# Neural-network predictions for possibly hypothetical materials

orthorhombic Sc$_3$Ni$_6$Ge$_2$B$_8$ (space group Immm, no. 71) by ML-r²SCAN, quasi-harmonic to first order → mean linear thermal expansion coefficient at 300 K from r2SCAN 9.0 ×10⁻⁶ K⁻¹
Rb$_2$O(111) (Fm-3m) on a BiO$_2$(100) (C2/c) substrate by ML-r²SCAN+rVV10 with HSE06 band edges → valence band lineup (Rb$_2$O measured from BiO$_2$) 1.35 eV
tetragonal InSbO$_4$ (space group I-4, no. 82), at 300 K by ML-DFT (r2SCAN) → isotopically pure κ$_{ph}$ 3.13 W m⁻¹ K⁻¹
orthorhombic La$_2$Ag$_4$Ga$_3$ intermetallic (space group Cmce, no. 64), (001) surface plane by ML-DFT (r2SCAN) → surface energy per unit area 1.02 J/m²
BiOCl monolayer in contact with Pb(110) by ML-r²SCAN+rVV10 with HSE06 band edges (remark: this method failed a lab check) → n-type barrier height -0.34 eV
trigonal neodymium titanium aluminum oxide (Nd$_6$Ti$_9$Al$_2$O$_{30}$) (space group P-3c1, no. 165) by ML-DFT (r2SCAN) → bulk modulus K 198 GPa
Sr/Ga$_2$AsP(001) by ML-DFT (r2SCAN) → specific interfacial energy -2.39 J/m²
Sn (space group I41/amd), dilute Zr solute by ML-DFT (r2SCAN) → heat of solution ΔH$_{sol}$ from the pure element 0.24 eV
MoS$_2$ monolayer in contact with Zn(10-10) by ML-r²SCAN+rVV10 with HSE06 band edges (remark: this method failed a lab check) → n-type barrier height 0.47 eV
rhombohedral lanthanum bismuth oxide (La$_3$BiO$_6$) (space group R-3, no. 148), Yb$_{La}$ by an ML model of the study of a defect (r²SCAN, against HSE06's band edges) (remark: further charges may be stable) → defect formation enthalpy at mid-gap E$_F$ under the growth conditions most favourable to the defect -0.06 eV
amorphous Sb43La35Mg22 oxide by ML-DFT (r2SCAN) (remark: a learned potential made the glass) → E$_{form}$ -2.68 eV atom⁻¹
Ba3Er2MoO9 (space group P-3m1) by ML-DFT (r2SCAN) (remark: without LO-TO splitting) → maximum zone-center phonon frequency (no LO-TO splitting) 810 cm-1